Machine-learning estimates for materials that may not exist (not simulated directly):

ML-r²SCAN predicts that PrZnCuGe2 [I-4m2] has a mean sound speed of 2.65 km/s.
ML-r2SCAN+rVV10 gives FeSnTe3 [P21/m] a mean sound speed of 1.64 km/s.
ML-r2SCAN+rVV10 predicts that ScBiTe3 [R3m] has a mean sound speed of 1.89 km/s.
ML-r²SCAN predicts that TmAl3C3 [P6_3/mmc] has a mean sound speed of 5.77 km/s.
ML-r²SCAN gives Y4Sn3Zn [P4/mmm] a mean sound speed of 2.68 km/s.
ML-r²SCAN gives YRh2Pt [P4/mmm] a mean sound speed of 2.94 km/s.
ML-r²SCAN predicts that Nb3AlP8 [P6/mmm] has a mean sound speed of 4.55 km/s.
ML-r²SCAN predicts that ZrAlIn [P6_3/mmc] has a mean sound speed of 3.50 km/s.
ML-r²SCAN predicts that TaRh6Sb [Pmmn] has a mean sound speed of 3.21 km/s.
ML-r²SCAN gives Ca6Y2Co5Ni6Ag2 [I4/mmm] a mean sound speed of 2.65 km/s.
ML-r²SCAN predicts that CaCu3Si2 [C2/m] has a mean sound speed of 3.52 km/s.
ML-r²SCAN predicts that MnRh4 [I4/m] has a mean sound speed of 3.67 km/s.